Surrogate-model predictions for possibly hypothetical materials (not first-principles results).

With ML-HSE06, we obtain for Li_Cd in Cd2GeSiP4 (space group I-4, tetragonal) (remark: further charges may be stable) a trap level Et − Ev (0/-1) of 0.0 eV.

Calculations on F_i in KLaGeClF5 (space group Cm, monoclinic) with ML-HSE06 (remark: further charges may be stable) yield a trap level Et − Ev (+1/0) of 1.2 eV.

Calculations on the (201) surface of Ba3Fe2W2O12 (space group P42/mnm) (from the bulk band edges) with ML-HSE06 yield an ionisation energy of 6.4 eV.

With ML-HSE06, we obtain for GeCrTe(MnTe4) (space group Pna2_1, orthorhombic) an estimated energy gap of 0.0 eV.

With ML-HSE06+SOC, we obtain for a Ge/CdxMg1−xS (x = 0.25) heterostructure on Ge(110) (remark: this method failed a lab check) an Ec(Cd0.25Mg0.75S) - Ec(Ge) of 0.2 eV.

Calculations on non-crystalline Se83Si10As7 with ML-r2SCAN+D3 (remark: a learned potential made the glass) yield an estimated band gap excluding tail states of 1.8 eV.

Calculations on the Y-Ga compound YGa4 (space group Fmmm, orthorhombic) with ML-r2SCAN yield an E_f of -0.4 eV per atom.

Calculations on a crystalline YPdN2 gate on Al2O3 with ML-r2SCAN (remark: a learned potential made the glass) yield an unrelaxed W_sep of 1.9 J m-2.

Calculations on a KTaO3/LaxY1−xGaO3 (x = 0.5) heterostructure on BaTiO3(001) with an ML model of a dielectric-dependent hybrid+SOC (remark: this method failed a lab check) yield an Ec(La0.5Y0.5GaO3) - Ec(KTaO3) of 1.9 eV.

With ML-r2SCAN+rVV10, we obtain for tetragonal Ca4P2O (101)/Ge2Sb2Se5 (0001) (P-3m1) (remark: this method failed a lab check) a W_sep of 0.7 J m-2.

With ML-r2SCAN, we obtain for non-crystalline Te31S30La23P16 (remark: a learned potential made the glass) a static dielectric constant of 23.

Calculations on a cubic NaBr (100)/tetragonal CuInSe2 (110) stack, lattice match 2 with ML-r2SCAN+rVV10 with HSE06 band edges yield an Ev(NaBr) - Ev(CuInSe2) of -2.3 eV.

With ML-r2SCAN, we obtain for Li3MgSbO5 (space group P-1, triclinic) an isotropic average of the lattice thermal conductivity tensor at 300 K without isotopic disorder (phonon Boltzmann equation, r2SCAN meta-GGA) of 4 W/m·K.

With ML-r2SCAN, we obtain for LiV7SiGe7Pt40 (space group P4/mmm, tetragonal) a Drude plasma frequency of 2.4 eV.

With ML-r2SCAN and r2SCAN+rVV10, we obtain for Zn3S2Br2 (space group I2_13, cubic) a static relative permittivity of 8.

With ML-PBEsol, we obtain for oP10-FeB4 an electrical resistivity at 300 K of 34 μΩ cm.

Calculations on ScHfF3Sb5 (space group R3m, rhombohedral) with ML-r2SCAN yield an estimated energy gap of 0.0 eV.

Calculations on the (2-1-16) facet of Ti3OP (space group R-3, rhombohedral) with ML-r2SCAN yield a work function of 3.5 eV.

With ML-r2SCAN, we obtain for the Hf-Cu-Cd compound HfCu4Cd (space group F-43m, cubic) an E_f of -0.2 eV per atom.

With ML-r2SCAN+rVV10, we obtain for the (0 4 1) facet of Sr-Sn-Bi compound Sr5Sn2Bi6 (space group Pbam, orthorhombic) a surface energy of 0.6 J m-2.

Calculations on C10H12BrNO4 (space group P-1, triclinic) with ML-r2SCAN+rVV10 yield an effective mass (holes) of 8 m₀.

Calculations on the Y-Cr-Zn compound YCr2Zn (space group P1, triclinic) with ML-r2SCAN yield an estimated energy gap of 0.0 eV.

Calculations on Sr2NbO3(AsO4) (space group Cm) with ML-r2SCAN yield a bulk modulus K of 74 GPa.

With ML-r2SCAN, we obtain for the hafnium niobium oxide HfNb4O8 (space group P6_3/mmc, hexagonal) (at 300 kelvin) a κL (isotopically pure) of 25 W/m·K.

Calculations on Ni (111) on ZrO2-terminated BaZrO3 (001) (cubic perovskite type) with ML-r2SCAN+rVV10 (remark: this method failed a lab check) yield a W_sep of 1.4 J m-2.

With ML-r2SCAN+rVV10, we obtain for P2/c Lu2WO6(100) on Fd-3m Y2Ti2O7(100) (remark: this method failed a lab check) a W_sep of 1.9 J m-2.

With ML-r2SCAN, we obtain for the interface between ScAu and Ge (110) an interfacial energy of 0.1 J m-2.

With ML-r2SCAN+rVV10, we obtain for Au (111)/ZrSe2 monolayer an unrelaxed work of adhesion of 0.7 J m-2.

Calculations on a cubic NaCl (100)/cubic AlAs (110) stack with ML-r2SCAN+rVV10 with HSE06 band edges yield an Ev(NaCl) - Ev(AlAs) of -3.6 eV.

With ML-r2SCAN, we obtain for the lithium strontium zinc oxide Li2SrZn2O4 (space group C2/m, monoclinic) an E_f of -2.0 eV per atom.

With ML-r2SCAN, we obtain for TaGaMo3N4O (space group P1, triclinic) an estimated energy gap of 0.0 eV.

With ML-r2SCAN with HSE06 band edges, we obtain for the interface between Au3Zn and InAlP2 (001) (remark: this method failed a lab check) an n-type SBH of 1.3 eV.